{"formula": "HfZr4V2CuC3", "sg": "Amm2", "xc": "ML-r2SCAN, from the Fermi surface", "mean plasma frequency [eV]": 2.42}
{"formula": "cubic FeNiSn", "sg": "F-43m", "xc": "ML-r2SCAN", "plasma frequency [eV]": 6.32}
{"formula": "cubic Zr6ZnIr", "sg": "Pm-3", "xc": "ML-r2SCAN", "plasma frequency [eV]": 3.52}
{"formula": "rhombohedral YbDy3V9C8O3", "sg": "R-3m", "xc": "ML-r2SCAN", "plasma frequency [eV]": 2.01}
{"formula": "Ba2Au", "sg": "C2/m", "xc": "ML-r2SCAN+rVV10", "plasma frequency [eV]": 2.52}
{"formula": "Tb6Mg2VZn4Mo2", "sg": "Cmmm", "xc": "ML-r2SCAN", "plasma energy in r2SCAN [eV]": 2.15}
{"formula": "tetragonal Sr2CuPd4Ga3", "sg": "P-4m2", "xc": "ML-r2SCAN", "plasma frequency [eV]": 4.64}
{"formula": "trigonal Nd5Ge3C", "sg": "P-31m", "xc": "ML-r2SCAN", "plasma frequency [eV]": 1.82}